ML-r2SCAN+rVV10 gives rhombohedral NaRhO2(10-14)/rhombohedral Bi2Te3(0001) (remark: this method failed a lab check) an interface separation energy of 0.68 J m-2.